ML estimates for real and hypothetical materials (not first-principles results).

Task: estimate the ML-r2SCAN with HSE06 band edges result for a NbMnGe/O-terminated diamond(110) Schottky junction (remark: this method failed a lab check).
Answer: Ec − EF at the interface 3.55 eV

Task: estimate the ML-r2SCAN with HSE06 band edges result for a Sc5Si3/O-terminated diamond(110) Schottky junction (remark: this method failed a lab check).
Answer: Ec − EF at the interface 3.19 eV

Task: estimate the ML-r2SCAN with HSE06 band edges result for a Nb4N5/diamond(111) Schottky junction (remark: this method failed a lab check).
Answer: Ec − EF at the interface 4.16 eV

Task: estimate the ML-r2SCAN with HSE06 band edges result for a HfNi2Si2/ZnO(000-1) Schottky junction (remark: this method failed a lab check).
Answer: Ec − EF at the interface -0.16 eV

Q: What does ML-r2SCAN with HSE06 band edges give for a V2H/ZnS(110) Schottky junction (remark: this method failed a lab check)?
A: The Ec − EF at the interface is 1.18 eV.

Q: What does ML-r2SCAN with HSE06 band edges give for a La2Ni3/c-BN(110) Schottky junction (remark: this method failed a lab check)?
A: The Ec − EF at the interface is 2.29 eV.

Task: estimate the ML-r2SCAN with HSE06 band edges result for a Be5Au/AlAs(001) Schottky junction (remark: this method failed a lab check).
Answer: Ec − EF at the interface 0.89 eV

Q: What does ML-r2SCAN with HSE06 band edges give for a ZrRu2/β-Ga2O3(-201) Schottky junction (remark: this method failed a lab check)?
A: The Ec − EF at the interface is -0.11 eV.